Machine-learning estimates, not calculations

crystal & method & remark & ideal work of separation (W_sep) [J/m^2] \\
\hline
ZnSiAs₂(110)/InGaSb₂(100) [zincblende (110)] interface & ML-estimated r2SCAN+rVV10 & - & 0.74 \\
Ta₂Si(101)/LaLuO₃(001) interface & ML-estimated r2SCAN+rVV10 & this method failed a lab check: work of separation & 2.23 \\
NbAs(103)/NiB(110) interface & ML-estimated r2SCAN+rVV10 & - & 2.51 \\
P63/mmc Pt2B(10-10) on R3m ZrCl2(0001) & ML-estimated r2SCAN+rVV10 & this method failed a lab check: work of separation & 0.38 \\